Neural-network predictions (not simulated directly)

Sn2Co5 in Ibam by ML-r²SCAN -> log moment slope with log volume 0.7
RhNi8Pt3 in R3m by ML-r²SCAN -> log moment slope with log volume 0.9
Cr3InN in Pm-3m by ML-r²SCAN -> log moment slope with log volume 1.0
CrCdNaF6 in C2/c by ML-r²SCAN+U -> log moment slope with log volume 0.0